Estimates, from a fitted model

# ML-estimated work function [eV]
LiHfS2, 3.07
SiP4, 5.03
Fe4Se3, 4.38
CuBi(PS3)2, 5.31
LaAl0.5B5.59, 2.89
Zn0.85Ba0.15S, 5.06
KRu2As2 [I4/mmm, #139], 1.48
BeBa2GeS4, 4.06